Predictions of a model fitted to DFT for real and hypothetical materials (not simulated directly)

When the junction between GaAsSb (Sb content 43.75%) and InAsSb (Sb content 25%), strained to GaP (001) is calculated with ML-HSE06 with spin–orbit coupling (remark: this method failed a lab check), the hole barrier from the first layer into the second is -0.12 eV.
We ran ML-r²SCAN on the Zn_Fe–Fe_Zn double antisite in ZnFe<sub>7</sub> in Im-3m (charge: 0) and found that its energy to exchange two nearby atoms is -0.09 eV.
When Pu<sub>3</sub>ScRb<sub>2</sub>O<sub>12</sub> in P2<sub>1</sub>/c is calculated with ML-r²SCAN, the mean electron effective mass is 5.0 electron masses.
We ran ML-r²SCAN+rVV10 with HSE06 band edges on monolayer MoSe2 on Cr(100) (remark: this method failed a lab check) and found that its electron barrier is 0.77 eV.
We ran ML-HSE06 on a substitutional N impurity at the O site (N<sub>O</sub>) in Ga<sub>2</sub>Ba<sub>2</sub>O<sub>5</sub> in Ima2 (remark: further charges may be stable) and found that its transition level above valence band (0/-1) is 1.57 eV.
We ran ML-HSE06 on PbSeO4 in C2/c and found that its electronic permittivity is 3.82.
When amorphous SiYON (29.4 at.% Si, 8.3 at.% Y, 44.2 at.% O and 18.1 at.% N) is calculated with ML-HSE06 (remark: a learned potential made the glass), the predicted gap with tail states is 4.64 eV.
When a (10-10) slab of Al<sub>16</sub>Gd<sub>7</sub>La<sub>7</sub>O<sub>45</sub> in R32 is calculated with ML-r²SCAN, the ionization potential is 5.63 eV.
We ran ML-r²SCAN+rVV10 on a (331) slab of Cd<sub>4</sub>TeS<sub>3</sub> in P-43m and found that its surface energy is 0.59 J/m².
We ran ML-r²SCAN+rVV10 with HSE06 band edges on the olivine-type BeAl<sub>2</sub>O<sub>4</sub>(101)/Mg(0001) interface and found that its electron barrier is 3.56 eV.
When a dilute Au solute in Rh in P63/mmc is calculated with ML-r²SCAN, the heat of solution from its element is 0.72 eV.
We ran ML-r²SCAN+rVV10 on the rock salt-type VC(110)/W(110) interface (remark: this method failed a lab check) and found that its work of separation is 5.76 J/m².
When Ga<sub>3</sub>Ta<sub>3</sub>Sc<sub>2</sub>O<sub>15</sub> in P-43n is calculated with ML-r²SCAN+rVV10, the predicted band gap is 3.98 eV.
We ran an ML model of a dielectric-dependent hybrid with spin–orbit coupling on the junction between PbTiO<sub>3</sub> and Y<sub>0.5</sub>Bi<sub>0.5</sub>Al<sub>0.25</sub>Sc<sub>0.75</sub>O<sub>3</sub>, strained to PrScO<sub>3</sub> (001) (remark: this method failed a lab check) and found that its electron barrier from the first layer into the second is 1.52 eV.
We ran ML-HSE06 on the (011) surface of AgTeO4 in Cccm (from the bulk band edges) and found that its ionization potential is 8.19 eV.
When a (110) slab of Al<sub>8</sub>Cu<sub>3</sub>Ni in Pm-3m is calculated with ML-r²SCAN, the work function is 4.53 eV.
When Rh at infinite dilution in zinc metal in Pm-3n is calculated with ML-r²SCAN, the heat of solution from its element is -1.20 eV.
We ran ML-r²SCAN on PuLaAcSrO<sub>8</sub> in P2/m and found that its static dielectric constant is 20.1.
We ran ML-r²SCAN on a (100) slab of Ta<sub>3</sub>O in I-4 and found that its work function is 3.81 eV.
We ran ML-r²SCAN with HSE06's shift on amorphous tantalum germanium aluminum tellurium oxide (Ta<sub>0.4</sub>Ge<sub>0.27</sub>Al<sub>0.25</sub>Te<sub>0.08</sub>O<sub>2.075</sub>) (remark: a learned potential made the glass; this method failed a lab check) and found that its predicted Tauc gap is 4.77 eV.
We ran ML-r²SCAN on a (103) slab of In<sub>3</sub>Ag<sub>12</sub>Mg in P4/mmm and found that its work function is 4.31 eV.
We ran ML-HSE06+D3 on ZrBa<sub>4</sub>S<sub>6</sub> in R-3c and found that its predicted band gap is 2.85 eV.
We ran ML-r²SCAN on Ga4PdAl5 in P4/mmm and found that its formation energy is -0.07 eV per atom.
When ScCu on InP(001) is calculated with ML-r²SCAN, the interface energy is -1.32 J/m².